Surrogate-model predictions

Calculations on P-6m2 WC(10-11) on R-3m LaCuO2(01-12) with surrogate r2SCAN+rVV10 (remark: this method failed a lab check: work of separation) yield an interfacial work of separation of 2.04 J/m2. With surrogate r2SCAN+rVV10, we obtain for a HfIr3 (111)/ZnSnF6 (01-12) stack (remark: this method failed a lab check: work of separation) an interfacial work of separation of 0.95 J/m2. With surrogate r2SCAN+rVV10, we obtain for a CoSi2 (110)/BaSb2O6 (10-11) stack (remark: this method failed a lab check: work of separation) an interfacial work of separation of 1.93 J/m2. Calculations on Cu (001)/Sn-terminated SrSnO3 (010) (orthorhombic perovskite structure) with surrogate r2SCAN+rVV10 (remark: this method failed a lab check: a work of adhesion's change between two substrates) yield an interfacial work of separation of 1.7 J/m2. With surrogate r2SCAN+rVV10, we obtain for a Ni3N (11-21)/Nb (110) stack an interfacial work of separation of 4.87 J/m2. With surrogate r2SCAN+rVV10, we obtain for a CuSe2 (101)/PbSe (100) stack (remark: this method failed a lab check: work of separation) an interfacial work of separation of 0.51 J/m2. Calculations on a SrF2 (110)/Cs2TeCl6 (110) stack with surrogate r2SCAN+rVV10 yield an interfacial work of separation of 0.19 J/m2. Calculations on P-3m1 La2O2S(01-11) on Pnma CaSnO3(010) with surrogate r2SCAN+rVV10 yield an interfacial work of separation of 1.44 J/m2. Calculations on an ErMg (111)/V2GaC (0001) stack with surrogate r2SCAN+rVV10 yield an interfacial work of separation of 3.22 J/m2. With surrogate r2SCAN+rVV10, we obtain for a ScSb (100)/RhSi (100) stack an interfacial work of separation of 1.64 J/m2. With surrogate r2SCAN+rVV10, we obtain for a Ca3PN (110)/Sc2Te3 (001) stack an interfacial work of separation of 1.25 J/m2. Calculations on a SrMg2Sb2 (0001)/Ba2ZnN2 (001) stack with surrogate r2SCAN+rVV10 yield an interfacial work of separation of 1.15 J/m2. With surrogate r2SCAN+rVV10, we obtain for a TiAl3 (001)/Sc2C (0001) stack an interfacial work of separation of 3.1 J/m2. With surrogate r2SCAN+rVV10, we obtain for Ga (010)/B-terminated MgB2 (10−14) (aluminium diboride structure) (remark: this method has passed no lab check, and failed one on pairs that react) an interfacial work of separation of 1.76 J/m2. Calculations on a perovskite CaSnO3 (001)/SrF2 (110) stack with surrogate r2SCAN+rVV10 yield an interfacial work of separation of 1.04 J/m2. With surrogate r2SCAN+rVV10, we obtain for a NaBr (100)/MgSb2O6 (001) stack an interfacial work of separation of 0.54 J/m2. Calculations on a Co2MnGa (111)/Nd2O2S (0001) stack with surrogate r2SCAN+rVV10 (remark: this method failed a lab check: work of separation) yield an interfacial work of separation of 2.26 J/m2. Calculations on Cmcm HfGe2(010) on P-31m SrSb2O6(10-12) with surrogate r2SCAN+rVV10 (remark: this method failed a lab check: work of separation) yield an interfacial work of separation of 2.27 J/m2. Calculations on a ZrNi3 (10-10)/YSe (100) stack with surrogate r2SCAN+rVV10 yield an interfacial work of separation of 2.25 J/m2. Calculations on a Nb3Si2 (110)/ZrSi (001) stack with surrogate r2SCAN+rVV10 yield an interfacial work of separation of 3.58 J/m2. With surrogate r2SCAN+rVV10, we obtain for I41/a SrWO4(001) on Pnma BeAl2O4(101) an interfacial work of separation of 1.52 J/m2. Calculations on a ScS (100)/Pt2Si3 (10-10) stack with surrogate r2SCAN+rVV10 yield an interfacial work of separation of 1.43 J/m2. Calculations on a ThRh3 (100)/NiSi (011) stack with surrogate r2SCAN+rVV10 yield an interfacial work of separation of 4.97 J/m2. With surrogate r2SCAN+rVV10, we obtain for Li (110)/MgO (001) (rock salt structure) (remark: this method failed a lab check: a work of adhesion's change between two substrates) an interfacial work of separation of 0.76 J/m2. Calculations on a NiSi3P4 (102)/B6P (10-11) stack with surrogate r2SCAN+rVV10 yield an interfacial work of separation of 3.37 J/m2. Calculations on a KH (110)/SrF2 (110) stack with surrogate r2SCAN+rVV10 yield an interfacial work of separation of 0.82 J/m2. With surrogate r2SCAN+rVV10, we obtain for a MgCu2 (100)/CaTi2O4 (001) stack an interfacial work of separation of 1.52 J/m2. With surrogate r2SCAN+rVV10, we obtain for a BaNb7O9 (001)/MgAl2O4 (100) stack (remark: this method failed a lab check: work of separation) an interfacial work of separation of 1.94 J/m2. With surrogate r2SCAN+rVV10, we obtain for a Tm2O2S (0001)/B (10-11) stack an interfacial work of separation of 2.56 J/m2. Calculations on an AgAlTe2 (110)/Cu2HgSiTe4 (110) stack with surrogate r2SCAN+rVV10 yield an interfacial work of separation of 0.67 J/m2. With surrogate r2SCAN+rVV10, we obtain for a PdSb2 (111)/TaB2 (0001) stack an interfacial work of separation of 3.17 J/m2. With surrogate r2SCAN+rVV10, we obtain for a cubic C (111)/SnTe (100) stack an interfacial work of separation of 2.71 J/m2.